A fitted model's guesses for known or invented materials.

When glassy Te53Ge30Ga17 is calculated with ML-r²SCAN+D3 (remark: a learned potential made the glass), the energy of formation per atom is -0.07 eV atom⁻¹. We ran ML-r2SCAN on amorphous As61Y39 oxynitride with 34% N (remark: a learned potential made the glass) and found that its energy of formation per atom is -2.04 eV atom⁻¹. We ran ML-r2SCAN on glassy La2O3-doped SiO2 (8.7 mol% La2O3) (remark: a learned potential made the glass) and found that its energy of formation per atom is -3.04 eV atom⁻¹. When amorphous Si60Al22La10Sc8 oxynitride with 6% N is calculated with ML-r2SCAN (remark: a learned potential made the glass), the energy of formation per atom is -2.97 eV atom⁻¹. We ran ML-r²SCAN+D3 on amorphous As41Ge4Se55 (remark: a learned potential made the glass) and found that its energy of formation per atom is -0.03 eV atom⁻¹. When glassy Sc2O3-SiO2-Y2O3 (molar ratio 37.6:58.2:4.3) is calculated with ML-r2SCAN (remark: a learned potential made the glass), the energy of formation per atom is -3.35 eV atom⁻¹. We ran ML-r²SCAN+D3 on glassy Se75Sb14Ge7Si4 (remark: a learned potential made the glass) and found that its energy of formation per atom is -0.11 eV atom⁻¹. When glassy Si0.7Al0.24Ti0.06O1.64N0.16 is calculated with ML-r2SCAN (remark: a learned potential made the glass), the energy of formation per atom is -2.76 eV atom⁻¹. We ran ML-r2SCAN on amorphous Al51La31Sr18 oxide (remark: a learned potential made the glass) and found that its energy of formation per atom is -3.32 eV atom⁻¹. When glassy Si0.9Sc0.1O1.02N0.62 is calculated with ML-r2SCAN (remark: a learned potential made the glass), the energy of formation per atom is -2.18 eV atom⁻¹. When glassy SiO2-Ta2O5-Al2O3-TiO2 (molar ratio 64.2:15.7:10.1:10.1) is calculated with ML-r2SCAN (remark: a learned potential made the glass), the energy of formation per atom is -2.96 eV atom⁻¹. We ran ML-r2SCAN on glassy Y2O3-La2O3-SiO2 (molar ratio 31.2:25:43.8) (remark: a learned potential made the glass) and found that its energy of formation per atom is -3.47 eV atom⁻¹. When glassy Te83Ga13Si4 is calculated with ML-r²SCAN+D3 (remark: a learned potential made the glass), the energy of formation per atom is -0.02 eV atom⁻¹. We ran ML-r2SCAN on amorphous Si89Al11 oxynitride with 32% N (remark: a learned potential made the glass) and found that its energy of formation per atom is -2.23 eV atom⁻¹. We ran ML-r²SCAN+D3 on glassy S68Ge16Te16 (remark: a learned potential made the glass) and found that its energy of formation per atom is -0.07 eV atom⁻¹. When glassy Te41Ge37Se22 is calculated with ML-r²SCAN+D3 (remark: a learned potential made the glass), the energy of formation per atom is -0.02 eV atom⁻¹. We ran ML-r²SCAN+D3 on glassy Te28Ge27Se23Si12Sb10 (remark: a learned potential made the glass) and found that its energy of formation per atom is -0.04 eV atom⁻¹. We ran ML-r²SCAN+D3 on glassy Se52S28As15Ge5 (remark: a learned potential made the glass) and found that its energy of formation per atom is 0.00 eV atom⁻¹. When glassy Si0.8Mg0.2O0.9N0.6 is calculated with ML-r2SCAN (remark: a learned potential made the glass), the energy of formation per atom is -2.09 eV atom⁻¹. When glassy S40As31Te20Si9 is calculated with ML-r²SCAN+D3 (remark: a learned potential made the glass), the energy of formation per atom is -0.14 eV atom⁻¹. When amorphous Ge52Ga9S21Se18 is calculated with ML-r²SCAN+D3 (remark: a learned potential made the glass), the energy of formation per atom is -0.15 eV atom⁻¹. We ran ML-r2SCAN on glassy Sr0.71Si0.29O0.86N0.29 (remark: a learned potential made the glass) and found that its energy of formation per atom is -2.50 eV atom⁻¹. We ran ML-r2SCAN on glassy Al2O3-SrO-Sc2O3 (molar ratio 29.9:50.7:19.4) (remark: a learned potential made the glass) and found that its energy of formation per atom is -3.28 eV atom⁻¹. When amorphous As10Ge7Te55Se28 is calculated with ML-r²SCAN+D3 (remark: a learned potential made the glass), the energy of formation per atom is 0.05 eV atom⁻¹. We ran ML-r2SCAN on glassy Si0.78Sr0.13Ta0.05Al0.04O1.18N0.46 (remark: a learned potential made the glass) and found that its energy of formation per atom is -2.39 eV atom⁻¹. When amorphous Sb66Al20La14 oxynitride with 40% N is calculated with ML-r2SCAN (remark: a learned potential made the glass), the energy of formation per atom is -1.55 eV atom⁻¹. When glassy La2O3-SiO2-Al2O3 (molar ratio 45.7:42.5:11.8) is calculated with ML-r2SCAN (remark: a learned potential made the glass), the energy of formation per atom is -3.46 eV atom⁻¹. When glassy Si0.6Al0.4O1.29N0.34 is calculated with ML-r2SCAN (remark: a learned potential made the glass), the energy of formation per atom is -2.53 eV atom⁻¹. We ran ML-r2SCAN on amorphous Si62La26Al10Sr2 oxide (remark: a learned potential made the glass) and found that its energy of formation per atom is -3.18 eV atom⁻¹. When glassy S72Sb17Ge11 is calculated with ML-r²SCAN+D3 (remark: a learned potential made the glass), the energy of formation per atom is -0.15 eV atom⁻¹. When glassy Si0.67Sr0.17Al0.16O0.97N0.52 is calculated with ML-r2SCAN (remark: a learned potential made the glass), the energy of formation per atom is -2.33 eV atom⁻¹. When amorphous Si37La33Al30 oxide is calculated with ML-r2SCAN (remark: a learned potential made the glass), the energy of formation per atom is -3.29 eV atom⁻¹.